Estimated by a model fitted to DFT

| crystal | functional | remark | work of separation W_sep [J m⁻²] |
|---|---|---|---|
| Rh(001)/Si-terminated W5Si3(110) | ML-r²SCAN+rVV10 | this method has passed no lab check, and failed one on pairs that react | 4.9 |
| Pm-3m ZrRu(111) with a Pm-3m ScPt(111) overlayer | ML-r²SCAN+rVV10 | - | 4.72 |
| R-3m RbLaSe2(10-14) with a P3121 AlPO4(0001) overlayer | ML-r²SCAN+rVV10 | - | 1.24 |
| I4/mcm V5Si3(100) with a Fm-3m ErAs(100) overlayer | ML-r²SCAN+rVV10 | - | 2.48 |
| Pm-3m LiTl(100) with a P63/mmc Tc(10-11) overlayer | ML-r²SCAN+rVV10 | - | 2.39 |
| Fm-3m Pt(111) with a Pm-3m MgAu(110) overlayer | ML-r²SCAN+rVV10 | - | 3.24 |
| Fm-3m NaCl(100) with a P42/mnm TaO2(100) overlayer | ML-r²SCAN+rVV10 | this method failed a lab check: work of separation | 0.36 |
| F-43m ScPtSb(100) with a P63/mmc BN(0001) overlayer | ML-r²SCAN+rVV10 | - | 0.35 |
| P63/mmc AuSn(10-11) on Pm-3m YMg(110) | ML-r²SCAN+rVV10 | - | 2.37 |
| I-42d MgGeAs2(110) with a P63/mmc TiSe(10-10) overlayer | ML-r²SCAN+rVV10 | this method failed a lab check: work of separation | 0.94 |
| P6/mmm TaB2(0001) on Fd-3m NdMg2(111) | ML-r²SCAN+rVV10 | - | 3.74 |
| Fm-3m SnTe(100) with a P63/mmc NiSb(10-11) overlayer | ML-r²SCAN+rVV10 | this method failed a lab check: work of separation | 1.42 |
| Pm-3m PrCd(100) with a P63/mmc Co(10-10) overlayer | ML-r²SCAN+rVV10 | - | 3.55 |
| Cmce Ga(001) with a Cmcm LaRh(001) overlayer | ML-r²SCAN+rVV10 | - | 2.36 |
| Immm LiC(011) with a Fm-3m Ca(110) overlayer | ML-r²SCAN+rVV10 | this method failed a lab check: work of separation | 0.85 |
| P6/mmm YCo5(10-10) with a Pm-3m ScRh3(100) overlayer | ML-r²SCAN+rVV10 | - | 4.16 |